At the ML-r²SCAN+rVV10 shifted to the HSE06 gap level, Ba1 Ca3 Te4 in P63/mmc shows a refractive index along the c axis at 589 nm of 2.62.